Estimates from a network trained on simulations for real and hypothetical materials (not first-principles results)

ML-r2SCAN+rVV10 run on monoclinic Zn2CdI6 in Pc, #7, (031) surface plane finished: surface energy per unit area = 0.22 J/m2